Surrogate-model predictions

| formula | theory | remark | interface separation energy [J/m^2] |
|---|---|---|---|
| P-3m1 Ni2In3(01-11) on R3c Ag3AsS3(11-20) | ML-predicted r2SCAN+rVV10 | this method failed a lab check: work of separation | 1.26 |
| cubic Ti3InN(110)/tetragonal Ta3B2(100) interface | ML-predicted r2SCAN+rVV10 | - | 4.57 |
| cubic PtSn2(110)/cubic ZrRu(100) interface | ML-predicted r2SCAN+rVV10 | - | 3 |
| tetragonal MnAl(001)/cubic Al(100) interface | ML-predicted r2SCAN+rVV10 | - | 4.3 |